Predictions of a model fitted to DFT (not first-principles results):

We ran ML-r2SCAN+rVV10 shifted to the HSE06 gap on CH₈ScN (space group C2/c) and found that its birefringence Δn at 589 nm is 0.077.